Within ML-r²SCAN, ScTi2Ni3AlAs4 (Pm, no. 6) (remark: without LO-TO splitting) is found to have a highest zone-center phonon of 349 cm⁻¹. Within ML-r²SCAN, Be3Hf on amorphous SiO2 (remark: a learned potential made the glass; this method failed a lab check) is found to have an effective work function of 3.8 eV. Within ML-r²SCAN, amorphous SiO2/HfO2 with a mixed-oxide dipole layer (50% Sc, 50% Ta) (remark: a learned potential made the glass; this method failed a lab check; the HfO2 is largely crystalline) is found to have a threshold shift of -0.09 V. The Rh_Sr defect in SrAg2O2 (I41/amd, no. 141) was studied in ML-HSE06 (remark: further charges may be stable), where its transition level above valence band (0/-1) equals 2.0 eV. Within ML-r²SCAN, VTi4Ir (C2/m, no. 12) is found to have a bulk modulus of 151 GPa. the Ba2PdN (10-1) surface (P21/m, no. 11) was studied in ML-r²SCAN, where its work function equals 2.1 eV. Within ML-r²SCAN+U and HSE06, ScCr3(GdO3)4 (R32) is found to have an electronic permittivity of 4.6. The (20-21) surface of YAuGe (P-62m) was studied in ML-r²SCAN, where its work function equals 3.9 eV. As4S3 (P21/m) was studied in ML-r²SCAN+rVV10, where its electron effective mass equals 1.0 electron masses. Within ML-r²SCAN, the K2PdS8O26 (001) surface (P-1, no. 2) (from the bulk band edges) is found to have an ionization energy of 7.3 eV. the Li5Ni4GaPb2O12 (20-1) surface (C2, no. 5) was studied in ML-r²SCAN, where its ionization energy equals 5.0 eV. Within ML-r²SCAN+rVV10, Sr4PS2I (I4/mmm, no. 139) is found to have a hole mass of 0.8 m_e.